According to ML-r2SCAN, WNi9Pd2 (space group P4/mmm) has a bare plasma frequency ωpl of 3.07 eV.
According to ML-r²SCAN+rVV10, orthorhombic iron tantalum sulfide (FeTaS4) (space group Pmmn) has a heat of formation of -0.78 eV per atom.
At the ML-r2SCAN level, cubic MoMnPt6 intermetallic (space group Fm-3m) shows a bare plasma frequency ωpl of 3.85 eV.
At the ML-r²SCAN, quasi-harmonic to first order level, trigonal osmium manganese silicide (Os11MnSi12) (space group P3) shows an average linear CTE at 300 K (r2SCAN) of 4.8 ppm/°C.
According to ML-r2SCAN, triclinic hafnium tantalum molybdenum carbide (Hf3TaMo4C8) (space group P-1) has a bare plasma frequency ωpl of 3.12 eV.
At the ML-r2SCAN level, tetragonal MnNi4Zn5 intermetallic (space group P4/mmm) shows an estimated band-gap energy of 0.00 eV.
According to ML-r²SCAN, quasi-harmonic to first order, tetragonal platinum nitride (PtN2) (space group I4/mmm) has an average linear CTE at 300 K (r2SCAN) of 4.6 ppm/°C.
At the ML-r2SCAN level, the (0001) face of rhombohedral cesium germanide (Cs3Ge2) (space group R-3m) shows a work function of 1.62 eV.